## Cu2CdSiTe2Se2 (Fmm2), In on Cd's site
ML-r2SCAN+rVV10 with HSE06 band edges results
remark: further charges may be stable
acceptor ionization energy (0/−1): 1.04 eV

## YAl3(BO3)4 (R32), Au on Al's site
ML-DD-RSH-CAM results
remark: further charges may be stable
acceptor ionization energy (0/−1): 5.02 eV